a film of Pd(001) on scheelite-type BaWO4(101) was studied in ML-r²SCAN+rVV10 with HSE06 band edges, where its electron barrier equals 3.00 eV.